ML-RPBE predicts that the (201̄) surface plane of GeSi₅ (No. 5) has an E_ad of H using RPBE of -0.54 eV.
ML-r2SCAN+rVV10 with HSE06 band edges predicts that the Sc₂O₃ (110)/Cu₃Au (111) interface has an electron barrier height of 2.53 eV.
ML-r2SCAN+rVV10 gives FeB (210) on a CaNb₂O₄ (100) substrate, lattice match 2 (remark: this method failed a lab check) a work of separation (WoS) of 1.66 J m⁻².
ML-r2SCAN+rVV10 predicts that P6/mmm YSi2(11-20) on Immm CsS(101), fit 2 (remark: this method failed a lab check) has a work of separation (WoS) of 0.50 J m⁻².
ML-DFT-r2SCAN predicts that CeFe7Co2Ge2B6 (C2/m) has a modulus of rigidity of 111 GPa.
ML-DFT-r2SCAN gives the (110) surface plane of Y₆Sn₂N (No. 225) a surface energy per unit area of 1.05 J m⁻².
ML-DFT-r2SCAN predicts that Ni2AuSe4 (P-1) has a K_0 of 50.2 GPa.
ML-r2SCAN+rVV10 predicts that a neutral V(Sb) center in Y₃LaSb₂ (No. 72) (antimony-rich environment) has an E_form of 4.60 eV.